Surrogate-model predictions

Task: estimate the ML-predicted r2SCAN+rVV10 result for orthorhombic V2C(010) grown on hexagonal MgTe(10-10) (remark: this method failed a lab check: work of separation).
Answer: work of separation 1.71 J/m²

Task: estimate the ML-predicted r2SCAN+rVV10 result for α-Co2Si(100) grown on orthorhombic ZnSiN2(010) (remark: this method failed a lab check: work of separation).
Answer: work of separation 2.83 J/m²

Task: estimate the ML-predicted r2SCAN+rVV10 result for cubic PrB6(111) grown on monoclinic ZrS3(001) (remark: this method failed a lab check: work of separation).
Answer: work of separation 0.56 J/m²

Q: What does ML-predicted r2SCAN+rVV10 give for tetragonal NbTe4(100) grown on hexagonal Be(0001)?
A: The work of separation is 0.5 J/m².

Task: estimate the ML-predicted r2SCAN+rVV10 result for I4/mmm ZrAl3(101) on R-3m Ba3Nb2O8(01-12) (remark: this method failed a lab check: work of separation).
Answer: work of separation 1.04 J/m²

Task: estimate the ML-predicted r2SCAN+rVV10 result for P6/mmm NdGa2(0001) on I-42d AgAlTe2(110) (remark: this method failed a lab check: work of separation).
Answer: work of separation 1.72 J/m²

Q: What does ML-predicted r2SCAN+rVV10 give for R-3m GeSb2Te4(0001) on R-3m Sb2Te3(0001)?
A: The work of separation is 0.34 J/m².

Q: What does ML-predicted r2SCAN+rVV10 give for hexagonal Zr(10-10) grown on orthorhombic Ag2GeS3(100) (remark: this method failed a lab check: work of separation)?
A: The work of separation is 2.84 J/m².

Q: What does ML-predicted r2SCAN+rVV10 give for the Ta(110)/NaCl(110) (rock salt type) interface (remark: this method failed a lab check: a work of adhesion's change between two substrates)?
A: The work of separation is 0.66 J/m².

Q: What does ML-predicted r2SCAN+rVV10 give for P-3m1 PtTe2(0001) on P63/mcm Y5Si3(0001)?
A: The work of separation is 2.09 J/m².

Task: estimate the ML-predicted r2SCAN+rVV10 result for FeSi-type PdGa(100) grown on D8m W5Si3(100).
Answer: work of separation 2.79 J/m²

Q: What does ML-predicted r2SCAN+rVV10 give for tetragonal TeO2(100) grown on rhombohedral RbDyO2(10-14)?
A: The work of separation is 0.99 J/m².

Q: What does ML-predicted r2SCAN+rVV10 give for hexagonal TaB2(0001) grown on B1 KF(100) (remark: this method failed a lab check: work of separation)?
A: The work of separation is 0.38 J/m².

Task: estimate the ML-predicted r2SCAN+rVV10 result for anti-K2NiF4-type Ca4P2O(001) grown on hexagonal SrAgP(10-12).
Answer: work of separation 1.04 J/m²

Q: What does ML-predicted r2SCAN+rVV10 give for monoclinic TaSe3(10-2) grown on monoclinic Ta2Se3(10-1)?
A: The work of separation is 0.45 J/m².

Q: What does ML-predicted r2SCAN+rVV10 give for hexagonal Cd(0001) grown on M'-type GdTaO4(001) (remark: this method failed a lab check: work of separation)?
A: The work of separation is 0.47 J/m².

Task: estimate the ML-predicted r2SCAN+rVV10 result for orthorhombic SnS(100) grown on trigonal SrMg2N2(10-11).
Answer: work of separation 0.53 J/m²

Q: What does ML-predicted r2SCAN+rVV10 give for cubic LaSn3(111) grown on antifluorite K2S(111) (remark: this method failed a lab check: work of separation)?
A: The work of separation is 0.28 J/m².

Task: estimate the ML-predicted r2SCAN+rVV10 result for Fm-3m TiN(100) on Fm-3m La(100).
Answer: work of separation 1.69 J/m²

Q: What does ML-predicted r2SCAN+rVV10 give for the Cu(001)/TaN(10−11) (ε-TaN structure) interface (remark: this method has passed no lab check, and failed one on pairs that react)?
A: The work of separation is 2.85 J/m².

Task: estimate the ML-predicted r2SCAN+rVV10 result for cubic YPd3(110) grown on fcc Cu(110).
Answer: work of separation 3.21 J/m²

Q: What does ML-predicted r2SCAN+rVV10 give for hexagonal Hf2S(0001) grown on hexagonal YSi2(11-20)?
A: The work of separation is 3.19 J/m².

Q: What does ML-predicted r2SCAN+rVV10 give for the Fe(110)/OsB2(110) (ruthenium diboride type) interface (remark: this method has passed no lab check, and failed one on pairs that react)?
A: The work of separation is 4.54 J/m².

Task: estimate the ML-predicted r2SCAN+rVV10 result for Pm-3m ThTe(111) on P-62m Pd2Si(11-21).
Answer: work of separation 2.62 J/m²

Q: What does ML-predicted r2SCAN+rVV10 give for CsCl-type VTc(110) grown on tetragonal BaTiO3(100) (remark: this method failed a lab check: work of separation)?
A: The work of separation is 2.53 J/m².

Task: estimate the ML-predicted r2SCAN+rVV10 result for Pm-3m LiTl(110) on C2/m TaAs2(20-1).
Answer: work of separation 1.51 J/m²

Q: What does ML-predicted r2SCAN+rVV10 give for cubic BaNbO3(110) grown on body-centered cubic K(100)?
A: The work of separation is 0.49 J/m².

Q: What does ML-predicted r2SCAN+rVV10 give for orthorhombic Nb2B3(010) grown on hexagonal Hf(0001)?
A: The work of separation is 4.28 J/m².

Task: estimate the ML-predicted r2SCAN+rVV10 result for the AgMg(110)/CeO2(111) (fluorite type) interface (remark: this method failed a lab check: a work of adhesion's change between two substrates).
Answer: work of separation 1.54 J/m²

Task: estimate the ML-predicted r2SCAN+rVV10 result for the Ag(111)/Bi2O3(010) (bismite type) interface (remark: this method failed a lab check: a work of adhesion's change between two substrates).
Answer: work of separation 0.6 J/m²

Q: What does ML-predicted r2SCAN+rVV10 give for α-Ta(111) grown on monoclinic Ni3Sn4(001)?
A: The work of separation is 3.33 J/m².

Task: estimate the ML-predicted r2SCAN+rVV10 result for face-centered cubic Rh(100) grown on chalcopyrite CuAlTe2(103) (remark: this method failed a lab check: work of separation).
Answer: work of separation 2.91 J/m²